At the ML-r2SCAN with HSE06 band edges level, N-site C in ordered Ga0.75Al0.25N (No. 6) (remark: further charges may be stable) shows a (+/0) defect level above the top of the valence band of 0.49 eV. According to ML-r2SCAN, ZrO2 covered by crystalline Re3Ti (remark: a learned potential made the glass; this method failed a lab check) has an eWF of 4.01 eV. At the ML-r2SCAN+rVV10 with HSE06 band edges level, Na(110) on a SiO2(001) (α-cristobalite type) substrate shows a Φ_Bn of 2.27 eV. According to ML-r2SCAN, Pt2 Sb1 (No. 72) has a ΔE_f of -0.26 eV atom⁻¹. At the ML-r2SCAN level, Ir1 Ni3 Si2 Zr4 (No. 156) shows an unscreened plasma frequency ω_p from the r²SCAN functional of 2.44 eV. At the ML-r2SCAN level, Ge2 Hf1 O6 (No. 136) shows an ε_elec from r2SCAN of 4.26. At the ML-r2SCAN+rVV10 with HSE06 band edges level, a native S interstitial in ordered Cd0.5Zn0.5S (No. 51) (remark: further charges may be stable) shows a (+/0) defect level above the top of the valence band of 0.51 eV. At the ML model of a dielectric-dependent hybrid with spin–orbit coupling level, the CaSnO3/KSb0.5Ta0.5O3 heterojunction, pseudomorphic on NaSbO3(001) (remark: this method failed a lab check) shows a CBM of KTa0.5Sb0.5O3 relative to CaSnO3 of 0.33 eV. At the ML-r2SCAN+rVV10, averaged at 300 K level, GeS2 (P42/mnm) shows an average effective mass of holes of 0.73 mₑ. According to ML-r2SCAN, Hf3N2 (R-3m) has a plasma energy of 3.56 eV. According to ML-r2SCAN+rVV10 with HSE06 band edges, Sr(111) on an orthorhombic perovskite-type NaTaO3(120) substrate has a Φ_Bn of -0.27 eV. At the ML-r2SCAN level, CrNi15Si24 (P3m1) shows a compression modulus of 168 GPa. According to ML-r2SCAN, Au alloyed with Se (T = 550 K) has a grain boundary segregation free energy of -0.48 eV. According to ML-r2SCAN, KNbO2F2 (Ama2) has a compression modulus of 59 GPa. According to ML-HSE06, a neutral O monovacancy in As1 Cs4 Ge1 In3 O16 Ti3 (No. 1) (under oxygen-rich conditions) has a formation energy of 2.50 eV. According to ML-r2SCAN, a neutral Zn vacancy in Pt2Zn3 (P-3m1) (Zn-rich) has a formation energy of 1.42 eV. At the ML-r2SCAN+rVV10 with HSE06 band edges level, the F-43m SiC(100)/P-4m2 HgCdTe2(001) [zincblende (100)] heterojunction shows a VBM of SiC relative to HgCdTe2 of -1.00 eV. According to ML-r2SCAN+rVV10, Sn4V2O13 (Pmm2) has a shear modulus of elasticity of 80 GPa. According to ML-r2SCAN+D4, Nb3 S14 Te2 (No. 1) has a ΔE_f of -0.55 eV atom⁻¹. At the ML-r2SCAN+rVV10 level, a-S68As19Te13 (remark: a learned potential made the glass) shows a Young's modulus of elasticity of 13.4 GPa. According to ML-r2SCAN, ZrHf3Co4 (P4/mmm) has a compression modulus of 151 GPa. According to ML-r2SCAN+rVV10 with HSE06 band edges, Fm-3m SrF2(111) on R-3m NaHoS2(10-14) (remark: 4f levels left out) has a VBM of SrF2 relative to NaHoS2 of -4.54 eV. At the ML-r2SCAN level, Cd-site Ag in Cd1 S1 (No. 124) (remark: further charges may be stable) shows a (0/-) defect level above the top of the valence band of 0.82 eV. At the ML-r2SCAN level, As2 Au2 In1 (No. 12) shows a predicted electronic band gap of 0.00 eV.